Approximate values from a learned model for known or invented materials (not first-principles results).

Formula  Space group  System  Functional  Remark  Result
OsK2O2Cl4  I4/mmm  -  ML-r2SCAN  -  hole effective mass 2.6 m0
Y0.5La0.5ScO3/Ba0.5Pb0.5Sn0.25Ti0.75O3 interface on a (001) PbSnO3 substrate  -  -  an ML model of a dielectric-dependent hybrid+SOC  this method failed a lab check  valence band step from the second layer to the first layer -0.5 eV
trigonal HfS2 (0001) covered by orthorhombic NiSi (001)  -  -  ML-r²SCAN+rVV10 with HSE06 band edges  this method failed a lab check  Φ_Bn 0.2 eV
C10H10BrAg6N2P  P21/c  -  ML-r²SCAN+rVV10  -  m_e* 1.4 m0
MoNb3B8  P6/mmm  (10-10) slab  ML-r2SCAN  -  electron work function 4.3 eV
hexagonal Sc2O2S (0001) covered by cubic Mo3Ga (110)  -  -  ML-r²SCAN+rVV10 with HSE06 band edges  this method failed a lab check  Φ_Bn 0.9 eV
Cd0.5625Zn0.4375Se/Ga0.4375In0.5625As interface on a (001) In0.875Al0.125As substrate  -  -  ML-HSE06+SOC  this method failed a lab check  valence band step from the second layer to the first layer -0.8 eV
amorphous Zr0.49Al0.28La0.18Ti0.05O1.77  -  -  ML-r²SCAN with HSE06's shift  a learned potential made the glass; this method failed a lab check  predicted E_g (Tauc) 4.8 eV
amorphous B46Al32Na22 oxide  -  -  ML-r2SCAN  a learned potential made the glass  dielectric constant κ (static) 5.5
ZnP3  P-1  V_P defect  ML-r²SCAN with HSE06 band edges  further charges may be stable  acceptor ionization energy (0/−) 0.7 eV
MgGeSe2  P21/c  (010) surface  ML-r²SCAN+rVV10  -  ionization potential 5.2 eV
KH  Fm-3m  (331) surface  ML-r2SCAN  -  ionization potential 3.9 eV
Hg3Al7LiTe8Se6  C2/c  -  ML-r2SCAN  -  predicted bandgap 1.7 eV
MnTe2RuSe2O12  P-31m  -  ML-r²SCAN+rVV10  without LO-TO splitting  top zone-centre optical mode 732 cm^-1
Y (0001)/ZnO (10−10) (wurtzite type)  -  -  ML-r²SCAN+rVV10 with HSE06 band edges  -  Φ_Bn -0.3 eV
Ag5MgY6  Immm  -  ML-r2SCAN  -  plasma energy ħω_p 3.6 eV
GaAg2Ba3  P4/mmm  -  ML-r2SCAN  -  bulk modulus B_0 26 GPa
amorphous Ti0.37Si0.33La0.3O1.85  -  -  ML-r²SCAN with HSE06's shift  a learned potential made the glass; this method failed a lab check  predicted E_g (Tauc) 4.5 eV
NiZr2Sc  Cmcm  -  ML-r2SCAN  -  predicted bandgap 0.0 eV
C8H20ClCuI5N  P-1  -  ML-r²SCAN+rVV10  -  m_e* 1.7 m0
AlRhTe  Pbca  -  ML-r2SCAN  -  predicted bandgap 0.0 eV
Pt3LaB  P4mm  -  ML-r2SCAN  -  shear modulus 62 GPa
GaAlLa4O9  C2/c  (100) slab  ML-r²SCAN+rVV10  -  surface energy σ 1.3 J/m2
BiK3Se3  P213  (111) slab  ML-r²SCAN+rVV10  -  surface energy σ 0.4 J/m2
IrS2  Pnma  P_S defect  ML-HSE06  further charges may be stable  (+/0) thermodynamic transition level above the valence band edge 0.1 eV
solid solution of zinc in cobalt at a temperature of 700 K  -  -  ML-r2SCAN  -  grain boundary segregation free energy -0.2 eV
CuBi3Ba4O12  I4/mmm  -  ML-r²SCAN+U  -  plasma energy ħω_p 1.9 eV
P42/nmc Zn3P2(100) on Pm-3m SrTiO3(110), fit 4  -  -  ML-r²SCAN+rVV10  this method failed a lab check  work of separation W_sep 1.2 J/m2
Zn0.6875Cd0.3125Se/Hg0.25Cd0.75S0.9375Se0.0625 on InAs(001)  -  -  ML-HSE06+SOC  this method failed a lab check  conduction band step from the first layer to the second layer -0.5 eV
LaOBr  Pnma  (001) slab, from the bulk band edges  ML-HSE06  -  ionization potential 7.8 eV
La2Ba2As3  Cmcm  (111) slab  ML-r2SCAN  -  surface energy σ 0.6 J/m2
hexagonal K3P (0001) covered by orthorhombic CrB (010)  -  -  ML-r²SCAN+rVV10 with HSE06 band edges  this method failed a lab check  Φ_Bn -0.1 eV